# Machine-learning estimates for known or invented materials

1. Zn14Ga3Cu7 (P-4): ML-r2SCAN longitudinal acoustic velocity 4.55 km/s